About these data: all values are estimated by a machine-learned model of the named method and are neither calculated nor measured. Some random noise has been added.

The ML-estimated r2SCAN functional places the relaxed work of separation for Sn(100) on spinel-type ZnAl2O4(001) with S at 0.21 monolayer coverage where the two meet (remark: not checked against measurements) at about 0.4 J/m².
Estimated pair binding energy (neutral charge states, negative if unbound) for an extra Al atom between lattice sites immediately neighbouring Sb substituting for O in InGaZnO4 (P2/m) (ML-estimated HSE06): 1.0 eV.
Evaluating the solute segregation energy (energy with the dopant at its preferred interface site less that with it in the semiconductor) for Sn on the Si sublattice at the junction of NbGe2 and Si(001) (remark: an idealized interface) with ML-estimated r2SCAN gives about -0.22 eV.
The relaxed film-substrate work of separation for Ir(111) on scheelite-type CaWO4(001) with 6.1e14 atoms/cm² of H trapped beneath the film (remark: this method failed a lab check: a work of adhesion's change between two substrates), according to ML-estimated r2SCAN+rVV10, is 0.3 J/m².
Based on ML-estimated HSE06, the neutral-pair binding energy for a single Cd atom replacing Zn with a vacant Zn site as its nearest neighbour in ZnO is estimated at about 0.5 eV.
For the Ta_i defect at the junction of WN (WC type) and Si(110) (remark: an idealized interface), the interface segregation energy (referenced to the dopant inside the semiconductor, negative if the best interface site attracts it) at the ML-estimated r2SCAN level of theory is about -2.0 eV.
